Estimates for ideal, clean interfaces

| formula | functional | remark | separation work [J/m2] |
|---|---|---|---|
| Zr5Al3C(10-10) [P6_3/mcm]/LaScO3(100) [Pnma] interface | ML-estimated r²SCAN+rVV10 | this method failed a lab check: work of separation | 1.8 |
| Ni3B(001) [Pnma]/Ti6O(10-10) [P-31c] interface | ML-estimated r²SCAN+rVV10 | - | 5.3 |
| ErNiSb(110) [F-43m]/SnTe(100) [Fm-3m] interface | ML-estimated r²SCAN+rVV10 | - | 1.3 |
| K2S(110) [Fm-3m]/Cu3NbS4(110) [P-43m] interface | ML-estimated r²SCAN+rVV10 | - | 1.2 |